Surrogate-model predictions for real and hypothetical materials:

We ran ML-r2SCAN on Os3Ta on amorphous HfO2 (remark: a learned potential made the glass) and found that its unrelaxed work of separation is 2.88 J/m².
We ran ML-HSE06 on SrAuBi [P63mc] and found that its estimated band gap is 0.00 eV.
We ran ML-r2SCAN on glassy Hf₀.₄₈Ti₀.₃₁Zr₀.₂₁O₂ (remark: a learned potential made the glass) and found that its static dielectric constant is 22.7.
We ran ML-r2SCAN+rVV10 with HSE06 band edges on the V(F) defect in C₁₅H₁₅FN₂O₂ [P1] (under the most favorable growth conditions for the defect) (remark: further charges may be stable) and found that its formation energy with Fermi level in mid gap is 1.20 eV.
When LaFe₂Al [Pmma] is calculated with ML-r2SCAN, the plasma frequency is 3.02 eV.
When amorphous Si46Ta29Y17Sc8 oxynitride with 40% N is calculated with ML-r2SCAN (remark: a learned potential made the glass), the estimated gap with tail states is 2.76 eV.
When the N(S) defect in CuSc₂InS₄ [Cmcm] is calculated with ML-HSE06 (remark: further charges may be stable), the transition level above valence band (0/-1) is 0.01 eV.
We ran ML-r2SCAN+rVV10 on Ba₂SrMgO₈ [P1̄] and found that its estimated band gap is 3.23 eV.